Estimates for ideal, clean interfaces

surrogate r2SCAN+rVV10 predicts that the TiW (100) [bcc (100)]/CaSO4 (010) interface (remark: this method failed a lab check: work of separation) has a work of separation of 0.82 J/m².

surrogate r2SCAN+rVV10 gives the SrF2 (111)/CsF (100) interface a work of separation of 0.27 J/m².

surrogate r2SCAN+rVV10 gives Fm-3m Cu(100) on C2/c SrGa4O7(110) (remark: this method failed a lab check: work of separation) a work of separation of 1.44 J/m².

surrogate r2SCAN+rVV10 predicts that a Ni (001) coating on 4H-type SiC (10−10) (remark: this method failed its lab check) has a work of separation of 3.84 J/m².

surrogate r2SCAN+rVV10 gives Fm-3m Rh(111) on Pm-3n Cr3Si(100) a work of separation of 5.49 J/m².

surrogate r2SCAN+rVV10 predicts that Fm-3m Ir(110) on P63mc GaN(10-10) (remark: this method failed a lab check: work of separation) has a work of separation of 2.79 J/m².

surrogate r2SCAN+rVV10 gives Pnma IrSi(101) on Pmn21 Cu2HgSiSe4(010) (remark: this method failed a lab check: work of separation) a work of separation of 1.16 J/m².

surrogate r2SCAN+rVV10 predicts that the HoAs (100)/NbPd3 (001) interface has a work of separation of 2.96 J/m².

surrogate r2SCAN+rVV10 predicts that Mg(0001) on Y2Si2O7(110) (thortveitite structure) (remark: this method failed a lab check: a work of adhesion's change between two substrates) has a work of separation of 0.82 J/m².

surrogate r2SCAN+rVV10 predicts that a Ga (010) coating on TiO2-terminated SrTiO3 (001) (remark: this method failed a lab check: a work of adhesion's change between two substrates) has a work of separation of 0.78 J/m².

surrogate r2SCAN+rVV10 predicts that the Ni3Sn4 (100)/ZnO (10-10) interface (remark: this method failed a lab check: work of separation) has a work of separation of 1.81 J/m².

surrogate r2SCAN+rVV10 gives a TiAl (101) coating on C54-type TiSi2 (001) (remark: this method has passed no lab check, and failed one on pairs that react) a work of separation of 3.77 J/m².

surrogate r2SCAN+rVV10 gives the CdZnTe2 (100) [zincblende (110)]/ZnSnSb2 (110) interface a work of separation of 1 J/m².

surrogate r2SCAN+rVV10 gives the ZrTe (10-10)/Cu3Ge (100) interface a work of separation of 0.76 J/m².

surrogate r2SCAN+rVV10 gives Fm-3m Al(100) on Amm2 BaTiO3(100) (remark: this method failed a lab check: work of separation) a work of separation of 1.84 J/m².

surrogate r2SCAN+rVV10 gives the ZrRu (110)/Mg2GeO4 (110) interface (remark: this method failed a lab check: work of separation) a work of separation of 2.96 J/m².